Estimates for ideal, clean interfaces

I4/mmm TaNi2(001) on P42/mnm ZnF2(100) by ML-r2SCAN+rVV10 (remark: this method failed a lab check: work of separation) => work of separation W_sep 1.09 J m⁻²
LiZnP(110) [F-43m] with a LaOCl(001) [P4/nmm] overlayer by ML-r2SCAN+rVV10 => work of separation W_sep 0.29 J m⁻²
GdGaO3(110) [Pnma] with a NbRh3(111) [Pm-3m] overlayer by ML-r2SCAN+rVV10 (remark: this method failed a lab check: work of separation) => work of separation W_sep 2.33 J m⁻²
Fm-3m NiSi2(110) on Cmc21 Bi2GeO5(100) by ML-r2SCAN+rVV10 (remark: this method failed a lab check: work of separation) => work of separation W_sep 1.37 J m⁻²